Estimated by a model fitted to DFT

HgCdTe₂(100) [P4̄m2] [zincblende (110)]/ZnSe(110) [F4̄3m] by ML-r2SCAN+rVV10 -> work of separation 0.2 J/m²
Pd₄Se(110) [P4̄2₁c]/AgInSe₂(101) [I4̄2d] by ML-r2SCAN+rVV10 (remark: this method failed a lab check: work of separation) -> work of separation 1.9 J/m²
Ca(110) [Fm3̄m]/PdCu₃(100) [Pm3̄m] by ML-r2SCAN+rVV10 -> work of separation 2.4 J/m²
SrNb₄O₆(001) [P4/mmm]/RuSb₂(101) [Pnnm] by ML-r2SCAN+rVV10 (remark: this method failed a lab check: work of separation) -> work of separation 1.3 J/m²